# Predictions of a model fitted to DFT for materials that may not exist

| Formula | Symmetry | Functional | Universal anisotropy index |
|---|---|---|---|
| LaNi6Pb3Au3 | Pm-3m | ML-r2SCAN | 0.95 |